Estimates, from a fitted model

# ML-estimated elastic constant c44 [GPa]; ML-estimated volume per atom [Å³]; ML-estimated melting point [K]
RbBr0.8I0.2: 3.81 42.6 950
K3NaCr2S8 (potassium sodium chromium sulfide): 8.2 25.8 830
BaMnAl2Si3 (barium manganese aluminum silicide): 56 19.48 1400
magnesium chloride fluoride (MgClF): 24.0 16.23 1200
mercury(I) hydride (HgH): 8.6 16.08 350
(NH4)2GeCl6: 6.3 14.72 410
Ti1.64Fe1.36: 82 13.59 1700
Na6W2I3N9: 14.0 20.1 860
V0.95Co3W0.05: 170 11.16 1600
Au-Ag compound Au0.86Ag0.14: 42.3 16.92 1200
Mg0.9Mn0.1O2H2: 24.4 8.17 940
NbCu2: 53 13.66 1400
La-Ho compound La0.3Ho0.7: 19.5 32.6 1400
LuAl2O2Ga (No. 139): 52 14.83 1500
Yb-Mg compound YbMg3: 29.5 26.3 950
SiZr4: 71 20.9 2000
Hf0.94Ta0.06C0.98 (hafnium tantalum carbide): 186 12.71 4100
MnSi6: 96 14.58 1300
Tb2I3Br3: 6.2 37.8 1100
TbPSe4: 17.8 26.4 1200
SbGe2: 38.3 24.1 720
Sn3.858Mn0.15As2.92 (tin manganese arsenide): 35.2 24.5 760
Pm-3m CsZnF3: 36.5 15.60 1000
CdAgBiS3 (cadmium silver bismuth sulfide): 16.0 22.8 1000